Estimates, from a fitted model

# ML-estimated low-frequency dielectric constant; ML-estimated bandgap [eV]
Eu2HgO4, 15.2 3.3
TiNbAlO6, 25.6 3.5
SrYGaO4, 14.6 5.0
SrH6P2O7 (Pcca), 5.7 7.8
K3FeSi2SO10, 6.7 2.9
Sr4LaB3O10, 11.2 5.9
Dy3Lu4O15Sc3, 17.8 5.4
TaPdAlO6, 16.2 2.2